Properties predicted by machine learning for real and hypothetical materials (not first-principles results).

compound	space group	method	vacuum work function [eV]
CuYZn(001) surface	Pnma, No. 62	ML-r2SCAN meta-GGA	3.23